ML Bi2Te3 on a RhTe2 electrode
functional: ML-r²SCAN+rVV10
energy per unit area to separate the interface into unrelaxed slabs: 0.32 J m-2

ML HfSe2 on a Ti(10-11) electrode
functional: ML-r²SCAN+rVV10
energy per unit area to separate the interface into unrelaxed slabs: 2.43 J m-2

ML ZrS3 on a V(110) electrode
functional: ML-r²SCAN+rVV10
energy per unit area to separate the interface into unrelaxed slabs: 6.04 J m-2

ML GeSe on an Ag(111) electrode
functional: ML-r²SCAN+rVV10
energy per unit area to separate the interface into unrelaxed slabs: 0.88 J m-2

ML SnO on a Ta(100) electrode
functional: ML-r²SCAN+rVV10
energy per unit area to separate the interface into unrelaxed slabs: 2.40 J m-2

ML MoSSe (S side down) on a Ti2CCl2 electrode
functional: ML-r²SCAN+rVV10
energy per unit area to separate the interface into unrelaxed slabs: 0.30 J m-2

ML SnSe on a HfTe2 electrode
functional: ML-r²SCAN+rVV10
energy per unit area to separate the interface into unrelaxed slabs: 0.33 J m-2

ML PtS2 on a CoSi2(110) electrode
functional: ML-r²SCAN+rVV10
energy per unit area to separate the interface into unrelaxed slabs: 1.09 J m-2

ML PdS2 on a Td-MoTe2 electrode
functional: ML-r²SCAN+rVV10
energy per unit area to separate the interface into unrelaxed slabs: 0.28 J m-2

ML SnS on an As(0001) electrode
functional: ML-r²SCAN+rVV10
energy per unit area to separate the interface into unrelaxed slabs: 0.34 J m-2

ML GeS on a 1T-TaSe2 electrode
functional: ML-r²SCAN+rVV10
energy per unit area to separate the interface into unrelaxed slabs: 0.32 J m-2

ML PtSe2 on a Rh(111) electrode
functional: ML-r²SCAN+rVV10
energy per unit area to separate the interface into unrelaxed slabs: 1.84 J m-2